Machine-learning estimates, not calculations

With surrogate HSE06, we obtain for Li on Ga's site next to interstitial C in zinc-blende GaAs a binding energy (positive if they attract) (Li_Ga(-1) + C_i(0) → Li_Ga–C_i(-1)) of 1.27 eV. Calculations on the -1 state of Al-site Fe with an adjacent Al vacancy in Al2O3 in R-3c (corundum) with ML-estimated r2SCAN yield an energy barrier for diffusion (excluding formation) of 2.82 eV. Calculations on the Cu_Ga-Se_P complex in zinc-blende GaP with surrogate HSE06 yield a binding energy (positive if they attract) (between neutral defects) of 2.74 eV. With ML-predicted HSE06, we obtain for a complex of substitutional Si on the N sublattice and Zn on the Si site in beta-Si3N4 a binding energy evaluated at mid-gap of 1.76 eV.